amorphous Ni$_{54}$Zr$_{37}$B$_9$ (at.%) by ML-r²SCAN (remark: a learned potential made the glass) -> density ρ 7.65 g/cm³
amorphous Ge$_{11}$Se$_{58}$S$_{31}$ (at.%) by ML-r²SCAN+rVV10 (remark: a learned potential made the glass) -> density ρ 3.53 g/cm³
amorphous S57Ge25W18 oxide by ML-r²SCAN+rVV10 (remark: a learned potential made the glass) -> density ρ 3.72 g/cm³
amorphous Ti$_{54}$Nb$_{29}$Al$_{17}$ (at.%) by ML-r²SCAN (remark: a learned potential made the glass) -> density ρ 5.51 g/cm³
amorphous La55Hf17Bi15Ta13 oxide by ML-r²SCAN+rVV10 (remark: a learned potential made the glass) -> density ρ 7.40 g/cm³
amorphous HfO$_2$–SiO$_2$–Al$_2$O$_3$ (82.7 mol% HfO$_2$, 12.6 mol% SiO$_2$, 4.7 mol% Al$_2$O$_3$) by ML-r²SCAN+rVV10 (remark: a learned potential made the glass) -> density ρ 8.19 g/cm³
amorphous Si19Te58S23 by ML-r²SCAN+rVV10 (remark: a learned potential made the glass) -> density ρ 4.27 g/cm³
amorphous In63Ba17Ge12Ti8 oxide by ML-r²SCAN+rVV10 (remark: a learned potential made the glass) -> density ρ 6.05 g/cm³
amorphous Mg$_{63}$Mo$_{27}$Ni$_{10}$ (at.%) by ML-r²SCAN (remark: a learned potential made the glass) -> density ρ 4.05 g/cm³
amorphous SiO$_2$–MgO–Y$_2$O$_3$–B$_2$O$_3$ (61.1 mol% SiO$_2$, 33.7 mol% MgO, 3.7 mol% Y$_2$O$_3$, 1.6 mol% B$_2$O$_3$) by ML-r²SCAN+rVV10 (remark: a learned potential made the glass) -> density ρ 2.81 g/cm³
amorphous Cu$_{71}$Zr$_{18}$B$_{11}$ (at.%) by ML-r²SCAN (remark: a learned potential made the glass) -> density ρ 8.00 g/cm³
amorphous Ag$_{33}$Te$_{67}$ (at.%) by ML-r²SCAN+rVV10 (remark: a learned potential made the glass) -> density ρ 7.00 g/cm³
amorphous B60Ba40 oxynitride with 24% N by ML-r²SCAN+rVV10 (remark: a learned potential made the glass) -> density ρ 4.06 g/cm³
amorphous Sb26Te74 by ML-r²SCAN+rVV10 (remark: a learned potential made the glass) -> density ρ 5.88 g/cm³
amorphous S$_{20}$Sb$_{50}$Se$_{30}$ by ML-r²SCAN+rVV10 (remark: a learned potential made the glass) -> density ρ 5.06 g/cm³
amorphous PbO–Al$_2$O$_3$–CaO (50 mol% PbO, 19 mol% Al$_2$O$_3$, 31 mol% CaO) by ML-r²SCAN+rVV10 (remark: a learned potential made the glass) -> density ρ 5.77 g/cm³
amorphous Sb21Si79 by ML-r²SCAN+rVV10 (remark: a learned potential made the glass) -> density ρ 3.95 g/cm³
amorphous In$_{33}$As$_{26}$S$_{41}$ (at.%) by ML-r²SCAN+rVV10 (remark: a learned potential made the glass) -> density ρ 4.77 g/cm³
amorphous Fe$_{65}$Ta$_6$B$_{29}$ (at.%) by ML-r²SCAN (remark: a learned potential made the glass) -> density ρ 8.18 g/cm³
amorphous Sb27Si23S50 by ML-r²SCAN+rVV10 (remark: a learned potential made the glass) -> density ρ 3.13 g/cm³
amorphous La$_{0.92}$Ta$_{0.08}$O$_{1.35}$N$_{0.15}$ by ML-r²SCAN+rVV10 (remark: a learned potential made the glass) -> density ρ 6.40 g/cm³
amorphous SnO$_2$–ZnO–GeO$_2$ (63 mol% SnO$_2$, 25 mol% ZnO, 12 mol% GeO$_2$) by ML-r²SCAN+rVV10 (remark: a learned potential made the glass) -> density ρ 6.17 g/cm³
amorphous SiO$_2$–SrO–P$_2$O$_5$ (43.2 mol% SiO$_2$, 43.2 mol% SrO, 13.6 mol% P$_2$O$_5$) by ML-r²SCAN+rVV10 (remark: a learned potential made the glass) -> density ρ 3.36 g/cm³
amorphous Ta$_2$O$_5$–SiO$_2$ (48.1 mol% Ta$_2$O$_5$, 51.9 mol% SiO$_2$) by ML-r²SCAN+rVV10 (remark: a learned potential made the glass) -> density ρ 5.67 g/cm³
amorphous Mo85Sr15 oxynitride with 5% N by ML-r²SCAN+rVV10 (remark: a learned potential made the glass) -> density ρ 4.79 g/cm³
amorphous P$_{18}$Te$_{71}$Se$_{11}$ (at.%) by ML-r²SCAN+rVV10 (remark: a learned potential made the glass) -> density ρ 5.20 g/cm³
amorphous Mo$_{56}$Zr$_{20}$Y$_{15}$Al$_9$ (at.%) by ML-r²SCAN (remark: a learned potential made the glass) -> density ρ 7.45 g/cm³
amorphous La$_2$O$_3$-Sc$_2$O$_3$ (molar ratio 55:45) by ML-r²SCAN+rVV10 (remark: a learned potential made the glass) -> density ρ 5.39 g/cm³
amorphous In$_{21}$Se$_{58}$S$_{21}$ (at.%) by ML-r²SCAN+rVV10 (remark: a learned potential made the glass) -> density ρ 4.53 g/cm³
amorphous Si65Ca28P7 oxide by ML-r²SCAN+rVV10 (remark: a learned potential made the glass) -> density ρ 2.56 g/cm³
amorphous Ge$_4$Sb$_{96}$ (at.%) by ML-r²SCAN+rVV10 (remark: a learned potential made the glass) -> density ρ 6.04 g/cm³
amorphous Ti57Si22Hf21 oxide by ML-r²SCAN+rVV10 (remark: a learned potential made the glass) -> density ρ 4.71 g/cm³